Within ML-HSE06, Sr2AlSbO5 (Pna21) is found to have an estimated band gap of 4.41 eV.

Within ML-HSE06, calcium yttrium vanadium oxide (CaY2VO6) (#1) is found to have an estimated band gap of 3.00 eV.